Estimated by a model fitted to DFT

alpha-quartz SiO2 (space group P3221), Hf_Si-Sb_Si pair
functional: ML-estimated HSE06
remark: shallow levels aren't counted
(+1/-1) level measured from the valence band maximum: 4.53 eV

monoclinic HfO2 (space group P21/c), first-neighbour pair formed by a single Zr atom replacing Hf and P on the O sublattice
functional: estimated HSE06
remark: shallow levels aren't counted
transition level above valence band (+3/+1): 2.38 eV

α-Al2O3, nearest-neighbor pair of strontium on the aluminum site and indium at an aluminum site
functional: ML-estimated HSE06
remark: shallow levels aren't counted
energy of the 0/-1 transition above the valence band top: 1.25 eV

monoclinic ZrO2, Ta_Zr-Te_O complex
functional: ML-predicted HSE06
remark: shallow levels aren't counted
location of ε(+7/+5) above the valence band edge: 0.53 eV

3C-SiC, 1NN complex of Co at an interstitial site with substitutional Be on the Si site
functional: surrogate HSE06
remark: shallow levels aren't counted
+1/0 charge-state transition energy above the VBM: 0.72 eV

cubic diamond (C), interstitial Be atom and Ge on the C sublattice side by side
functional: surrogate HSE06
remark: shallow levels aren't counted
thermodynamic charge transition level (+1/0) from the valence band: 3.26 eV

silicon, Si atom at an interstitial site next to a Si atom at an interstitial site
functional: ML-predicted HSE06
remark: shallow levels aren't counted
+1/0 level relative to the VBM: 0.37 eV

anatase TiO2, F on the O sublattice and the Se-on-O substitution side by side
functional: ML-HSE06
remark: shallow levels aren't counted
(+5/+3) level measured from the valence band maximum: 1.5 eV

rutile SnO2 (space group P42/mnm), nearest-neighbor pair of a fluorine atom at an interstitial site and silver at a tin site
functional: ML-HSE06
remark: shallow levels aren't counted
0/-1 level, VBM-referenced: 1.03 eV

zinc-blende ZnS, complex of fluorine replacing a sulfur atom and a gallium atom occupying a sulfur site
functional: ML-HSE06
remark: shallow levels aren't counted
transition level above valence band (+2/+1): 0.57 eV

wurtzite GaN, K_i interstitial paired with an extra, interstitial N atom
functional: surrogate HSE06
remark: shallow levels aren't counted
+1/0 level, VBM-referenced: 1.85 eV

hexagonal BN, complex of one Fe atom in an interstitial position and an extra B atom between lattice sites at nearest-neighbour separation
functional: ML-estimated HSE06
remark: shallow levels aren't counted
+2/+1 charge-state transition energy above the VBM: 1.44 eV